Learned estimates of DFT results for materials that may not exist (not first-principles results)

| formula | symmetry | theory | static dielectric constant |
|---|---|---|---|
| yttrium sesquitelluride | No. 148 | ML-r²SCAN and r²SCAN+rVV10 | 15.6 |
| manganese tetraborate | No. 31 | ML-r2SCAN meta-GGA | 9.0 |
| InGeS3 | No. 148 | ML-GGA-PBEsol | 12.3 |
| Np6Te5Se5 | No. 62 | ML-r2SCAN meta-GGA | 22.5 |
| niobium(V) oxychloride | No. 13 | ML-r²SCAN and r²SCAN+rVV10 | 6.8 |
| Y2Mn14B18O45 | P21/c | ML-r²SCAN+U, with HSE06's ε∞ | 9.7 |
| Ta2La4O11 | No. 2 | ML-r²SCANh | 25.2 |
| SrCa4F10 | No. 88 | ML-r2SCAN meta-GGA | 7.8 |
| tricalcium aluminate | No. 139 | ML-r2SCAN meta-GGA | 16.0 |
| Zn2SeS | Cm | ML-HSEsol | 8.7 |
| Sn2ZrO6 | No. 58 | ML-HSE06 hybrid DFT | 15.7 |
| BaCuVO7P | No. 62 | ML-r²SCAN+U, with HSE06's ε∞ | 9.9 |
| Sr6HfO8 | Fm-3m | ML-HSE06 hybrid DFT | 13.6 |
| SnHfO4 | No. 13 | ML-PBE0 | 15.5 |
| ReMo2Se6 | P-6m2 | ML-r²SCAN and r²SCAN+rVV10 | 12.7 |
| strontium tungstate | No. 88 | ML-r²SCANh | 8.7 |
| CeTlTe2 | No. 166 | ML-r2SCAN meta-GGA | 21.0 |
| HgCrO4 | Pmn21 | ML-r2SCAN meta-GGA | 11.9 |
| VNb2AsO10 | No. 25 | ML-r2SCAN meta-GGA | 32.2 |
| sodium peroxide | No. 142 | ML-r2SCAN meta-GGA | 5.65 |
| MoInO3 | No. 148 | ML-r²SCAN+U and HSE06 | 11.7 |
| LaSb3O9 | No. 5 | ML-r2SCAN meta-GGA | 13.7 |
| thorium molybdate | No. 164 | ML-r2SCAN meta-GGA | 9.5 |
| CaZrO3 | Pm-3m | ML-HSE06 hybrid DFT | 92 |
| DyRbP2O7 | No. 6 | ML-HSE06 hybrid DFT | 7.2 |
| Pb4CdS2O14H6 | No. 2 | ML-r²SCAN and HSE06 | 18.2 |
| Rb6PtGe2O2S6 | P-1 | ML-r²SCANh | 7.0 |
| Ba2Ti3O8 | P-6m2 | ML-r²SCANh | 62.7 |
| Ta2SnO7 | I4/m | ML-B3LYP | 20.1 |
| Zn3TeSe2 | No. 9 | ML-HSEsol | 9.4 |
| MoZrO6 | No. 148 | ML-r²SCAN+U | 73 |
| ScPrSi4O11 | No. 15 | ML-r2SCAN meta-GGA | 8.2 |